ML-r²SCAN+rVV10 predicts that single-layer BiOI/V (110) has a rigid work of separation of 1.0 J/m2.

ML-r²SCAN+rVV10 predicts that single-layer WSSe (S side down)/Zn (0001) has a rigid work of separation of 0.4 J/m2.

ML-r²SCAN+rVV10 gives single-layer WSi2N4/RuO2 (110) a rigid work of separation of 0.4 J/m2.

ML-r²SCAN+rVV10 predicts that single-layer ZrS3/Ag (110) has a rigid work of separation of 0.8 J/m2.